Within ML-r2SCAN meta-GGA, amorphous Fe$_{0.7}$B$_{0.23}$Nb$_{0.07}$ alloy (remark: a learned potential made the glass) is found to have a density of 7.42 g/cm³.

amorphous Sb30Ge25In13Te32 was studied in ML-r2SCAN+rVV10 (remark: a learned potential made the glass), where its density equals 5.89 g/cm³.